Surrogate-model predictions

{"formula": "Fm-3m Pb(100) on R-3 CaPtF6(11-20)", "xc": "ML-estimated r²SCAN+rVV10", "remark": "this method failed a lab check: work of separation", "interfacial work of separation [J m-2]": 1.01}
{"formula": "tetragonal BaTiO3 (110) covered by cubic CoAl (110)", "xc": "ML-estimated r²SCAN+rVV10", "remark": "this method failed a lab check: work of separation", "interfacial work of separation [J m-2]": 1.28}
{"formula": "hexagonal Hf (10-10) covered by orthorhombic NiSi (111)", "xc": "ML-estimated r²SCAN+rVV10", "interfacial work of separation [J m-2]": 4.3}
{"formula": "hexagonal LiO (10-10) covered by hexagonal Ti (0001)", "xc": "ML-estimated r²SCAN+rVV10", "remark": "this method failed a lab check: work of separation", "interfacial work of separation [J m-2]": 6.22}
{"formula": "Fm-3m Ir(110) on Fm-3m Ag(110)", "xc": "ML-estimated r²SCAN+rVV10", "interfacial work of separation [J m-2]": 3.18}
{"formula": "cubic ZrOS (110) covered by cubic BaZrO3 (110)", "xc": "ML-estimated r²SCAN+rVV10", "interfacial work of separation [J m-2]": 1.68}
{"formula": "rhombohedral Ga2O3 (01-12) covered by α-SrBr2 (001)", "xc": "ML-estimated r²SCAN+rVV10", "interfacial work of separation [J m-2]": 0.68}
{"formula": "orthorhombic MoP2 (010) covered by antiperovskite Ti3AlN (110)", "xc": "ML-estimated r²SCAN+rVV10", "interfacial work of separation [J m-2]": 4.14}
{"formula": "trigonal CaCd2P2 (10-11) covered by cubic ScSb (100)", "xc": "ML-estimated r²SCAN+rVV10", "remark": "this method failed a lab check: work of separation", "interfacial work of separation [J m-2]": 0.85}
{"formula": "tetragonal Sr2ZnN2 (001) covered by hexagonal Zn (0001)", "xc": "ML-estimated r²SCAN+rVV10", "remark": "this method failed a lab check: work of separation", "interfacial work of separation [J m-2]": 0.97}
{"formula": "tetragonal Ba3SiO5 (001) covered by scheelite-type CaZnF4 (001)", "xc": "ML-estimated r²SCAN+rVV10", "interfacial work of separation [J m-2]": 0.95}
{"formula": "Ga-terminated Ti2GaC (0001) (211 MAX type) covered by Y (0001)", "xc": "ML-estimated r²SCAN+rVV10", "remark": "this method has passed no lab check, and failed one on pairs that react", "interfacial work of separation [J m-2]": 3.2}
{"formula": "cubic TmAu (100) covered by cubic LaTe (100)", "xc": "ML-estimated r²SCAN+rVV10", "interfacial work of separation [J m-2]": 1.58}
{"formula": "tetragonal V8N (100) covered by hexagonal Tm (0001)", "xc": "ML-estimated r²SCAN+rVV10", "interfacial work of separation [J m-2]": 3.76}
{"formula": "trigonal Ho2O2Se (0001) covered by hexagonal Ru (0001)", "xc": "ML-estimated r²SCAN+rVV10", "remark": "this method failed a lab check: work of separation", "interfacial work of separation [J m-2]": 1.65}
{"formula": "SiC (110) [F-43m] covered by rhombohedral CuGaO2 (01-12)", "xc": "ML-estimated r²SCAN+rVV10", "interfacial work of separation [J m-2]": 2.07}
{"formula": "P63mc MgTe(11-20) on Cmcm InI(010)", "xc": "ML-estimated r²SCAN+rVV10", "interfacial work of separation [J m-2]": 0.23}
{"formula": "orthorhombic Sr2Nb2O7 (010) covered by α-Pt2Si (112)", "xc": "ML-estimated r²SCAN+rVV10", "remark": "this method failed a lab check: work of separation", "interfacial work of separation [J m-2]": 0.68}
{"formula": "P21/m Ta2Se3(10-1) on P4/mbm Mo3B2(201)", "xc": "ML-estimated r²SCAN+rVV10", "interfacial work of separation [J m-2]": 1.4}
{"formula": "cubic Ar (100) covered by cubic TmMg (100)", "xc": "ML-estimated r²SCAN+rVV10", "remark": "this method failed a lab check: work of separation", "interfacial work of separation [J m-2]": 0.24}
{"formula": "I4/mcm CuAl2(110) on R-3m RbHoSe2(0001)", "xc": "ML-estimated r²SCAN+rVV10", "remark": "this method failed a lab check: work of separation", "interfacial work of separation [J m-2]": 0.28}
{"formula": "cubic NdB6 (111) covered by CsCl-type TbZn (111)", "xc": "ML-estimated r²SCAN+rVV10", "interfacial work of separation [J m-2]": 2.29}
{"formula": "I-4 Zr3Te(100) on P42/mnm GeO2(100)", "xc": "ML-estimated r²SCAN+rVV10", "remark": "this method failed a lab check: work of separation", "interfacial work of separation [J m-2]": 2.04}
{"formula": "zircon-type YVO4 (100) covered by trigonal MgCl2 (0001)", "xc": "ML-estimated r²SCAN+rVV10", "interfacial work of separation [J m-2]": 0.26}
{"formula": "hexagonal WS2 (0001) covered by tetragonal TaP (001)", "xc": "ML-estimated r²SCAN+rVV10", "remark": "this method failed a lab check: work of separation", "interfacial work of separation [J m-2]": 1.9}
{"formula": "Fm-3m InTe(100) on Cmcm ScGe(010)", "xc": "ML-estimated r²SCAN+rVV10", "interfacial work of separation [J m-2]": 1.15}
{"formula": "monoclinic Pt3Si (11-1) covered by cubic Ir (111)", "xc": "ML-estimated r²SCAN+rVV10", "interfacial work of separation [J m-2]": 4.38}
{"formula": "trigonal SiO2 (10-10) covered by cubic Fe (110)", "xc": "ML-estimated r²SCAN+rVV10", "remark": "this method failed a lab check: work of separation", "interfacial work of separation [J m-2]": 2.68}
{"formula": "YB6 (111) (calcium hexaboride type) covered by Re (0001)", "xc": "ML-estimated r²SCAN+rVV10", "remark": "this method has passed no lab check, and failed one on pairs that react", "interfacial work of separation [J m-2]": 3.39}
{"formula": "rock-salt LiH (100) covered by hexagonal PtSb (10-11)", "xc": "ML-estimated r²SCAN+rVV10", "remark": "this method failed a lab check: work of separation", "interfacial work of separation [J m-2]": 1.26}
{"formula": "P63/mmc Sr(10-11) on I4mm Pb2ZrTiO6(110) [perovskite (100)]", "xc": "ML-estimated r²SCAN+rVV10", "remark": "this method failed a lab check: work of separation", "interfacial work of separation [J m-2]": 2.06}
{"formula": "monoclinic PbTi3O7 (001) covered by orthorhombic FeAl6 (001)", "xc": "ML-estimated r²SCAN+rVV10", "remark": "this method failed a lab check: work of separation", "interfacial work of separation [J m-2]": 1.86}